Surrogate-model predictions

[ML-predicted HSE06] bixbyite In2O3 in Ia-3, Cd on In's site next to Cl on O's site: association energy for Cd_In^{-1} + Cl_O^{+1} ⇌ (Cd_In–Cl_O)^{0} (> 0 is attractive) = 0.83 eV
[ML-HSE06] cubic Sc2O3, iodine–nickel defect pair (I_O–Ni_i): association energy for neutral defects (> 0 is attractive) = 0.65 eV
[estimated HSE06] hexagonal GaN, yttrium–vacancy defect pair (Y_Ga–Vac_Ga): association energy for neutral defects (> 0 is attractive) = 0.57 eV
[surrogate r2SCAN] LiTaO3 in R3c, diffusion of interstitial cadmium, rhombohedral, q = +2: migration barrier = 1.76 eV
[ML-predicted HSE06] cubic BAs, germanium–molybdenum defect pair (Ge_B–Mo_B): association energy for neutral defects (> 0 is attractive) = 0.16 eV
[ML-predicted r2SCAN] Cu in Fm-3m, diffusion of copper-site bismuth via copper vacancies, fcc: migration barrier = 0.91 eV
[ML-estimated HSE06] GaSb in F-43m, diffusion of interstitial nickel, zinc-blende, q = +1: migration barrier = 0.29 eV
[ML-predicted HSE06] monoclinic ZrO2 in P21/c, Al on Zr's site next to C on Zr's site (remark: shallow levels aren't counted): (−3/−5) transition level above the valence band = 4.96 eV